Estimates, from a fitted model

Columns: ML-estimated total thermal conductivity [W/(m K)]; ML-estimated Young's modulus E [GPa]; ML-estimated incompressibility [GPa]; ML-estimated volume per atom [Å³/atom]; ML-estimated θ_D [kelvin]
TbAgGeS3 is 0.80 67 55 21.4 251
Nb4InO8 (P63/mmc) is 2.5 180 146 12.87 434
Cs3Hg0.5I5Ni0.5 is 0.34 13 11.0 47.3 94.3
Mg4Cu3F14 is 4.2 120 85 11.07 502
CuAs4H6O5 is 2.0 33 23.5 12.43 267
Ca1.008Mg0.984Fe0.005Mn0.0024Zn0.0006C2O6 (R-3) is 5.7 120 98 10.60 584
Si2Ru is 17 270 199 13.81 600
SrFe4P12 is 9 270 146 14.18 654
Sc0.6Yb1.4Si2O7 is 3.9 200 157 12.23 530
Al0.4Ga0.6As (F-43m) is 14 110 76 22.6 352
Al5Fe3O12 is 9 260 202 9.71 742
DyMnAgP2 is 3.0 130 86 17.94 304
Ag3GeP7 is 1.6 90 69 19.36 321
Co3Si2P3H6S10 is 2.8 45 27.1 16.96 304
RbLi5Se3 is 2.5 46 28.6 21.3 300
La0.85Nd0.15Br3 is 0.67 34 30.7 31.0 177
NaNdEuH2O2 is 2.7 90 59 14.63 328
ZnMg(SiO3)2 is 4.9 190 129 10.25 647
Bi2Mo3WSe11 is 4.0 60 41.1 23.1 202
PrFe4Se12 is 1.7 90 60 20.8 284
Rb2Ga3Ag7S9 is 0.34 37 37.4 23.3 196
Ba0.15Pt0.85S2 is 8 69 55 20.1 235
TlIn6Te9AuSe2 is 0.52 36 27.4 32.9 155
NiAsTe3 (R-3) is 5.6 54 41.9 24.9 186
Na3SmBi2 is 1.3 45 31.8 29.1 191
K3AlSb2 is 1.1 21 17.7 36.5 173
La1.88Y0.12O3 is 2.8 130 117 17.56 364
Lu3MnFeS7 is 1.8 80 74 21.2 267
Ca1.008Mg0.9643Cu0.0197V0.005Mn0.003C2O6 is 6.0 120 96 10.60 575
Ga5Sb3S3 is 3.2 64 52 24.7 252
InAs0.13Sb0.87 is 5.7 57 49.0 33.3 210
Y2Si2S7 is 1.9 65 51 22.6 316